Surrogate-model predictions

Si2N2O in Cmc21, B on Si's site next to interstitial vanadium (V, which isn't a vacancy)
functional: ML-predicted hybrid DFT (HSE06)
remark: shallow levels aren't counted
ε(-/2-) − E_v: 6.22 eV

4H-SiC, nearest-neighbour configuration of the F_C substitutional defect and S at a site normally held by Si
functional: estimated HSE06
remark: shallow levels aren't counted
ε(+1/0) referenced to the valence band edge: 2.44 eV

α-Al2O3, C on O's site next to O on Al's site
functional: surrogate HSE06
remark: shallow levels aren't counted
+1/0 ionization level above the VBM: 3.6 eV

2H-MoS2 in P63/mmc, nearest-neighbor pair of a Nb_Mo substitution and a Li_Mo substitution
functional: estimated HSE06
remark: shallow levels aren't counted
ε(0/-1) − E_V: 0.2 eV

monoclinic HfO2, Zr on Hf's site next to interstitial H
functional: ML-HSE06
remark: shallow levels aren't counted
thermodynamic charge transition level (+1/-1) from the valence band: 4 eV

β-Si3N4, Re_Si-Se_N pair
functional: estimated HSE06
remark: shallow levels aren't counted
transition level for -1/-2 relative to the VBM: 4.73 eV

bulk hexagonal BN, interstitial F next to interstitial Mn
functional: ML-estimated HSE06
remark: shallow levels aren't counted
+1/0 level relative to the VBM: 3.21 eV

wurtzite GaN in P63mc, first-neighbour pair formed by the C-on-Ga substitution and substitutional Y on the Ga site
functional: ML-predicted HSE06
remark: shallow levels aren't counted
transition level above valence band (+2/+1): 0.35 eV

argutite (GeO2), complex of the Ca_Ge substitutional defect and one Na atom in an interstitial position at nearest-neighbour separation
functional: ML-HSE06
remark: shallow levels aren't counted
ε(0/-1) above the valence band maximum: 0.92 eV

silicon, Pd_Si-S_Si complex
functional: ML-estimated HSE06
remark: shallow levels aren't counted
ε(+2/+1) above the valence band maximum: 0.24 eV

rutile SnO2 in P42/mnm, K_Sn-Sn_i complex
functional: ML-predicted HSE06
remark: shallow levels aren't counted
E(+2/+1) − E_VBM: 1.36 eV

zinc-blende SiGe in F-43m, O_i defect adjacent to the Zn_Ge substitutional defect, an ordered alloy
functional: surrogate HSE06
remark: shallow levels aren't counted
thermodynamic charge transition level (0/-2) from the valence band: 0.09 eV

bixbyite Sc2O3, rhenium in place of one scandium atom paired with zirconium replacing a scandium atom
functional: ML-estimated HSE06
remark: shallow levels aren't counted
position of the +4/+3 level above the VBM: 1.14 eV

bulk 2H-WSe2, complex of a Be atom occupying a W site and a Na interstitial
functional: surrogate HSE06
remark: shallow levels aren't counted
ε(-1/-2) referenced to the valence band edge: 0.78 eV

zinc-blende GaAs in F-43m, F on As's site next to Si on Ga's site
functional: surrogate HSE06
remark: shallow levels aren't counted
E(+1/-1) − E_VBM: 0.96 eV

fluorite CaF2, Sc substituting for Ca in the first coordination shell of the Ga-on-F substitution
functional: ML-predicted HSE06
remark: shallow levels aren't counted
transition level above valence band (-1/-2): 9.04 eV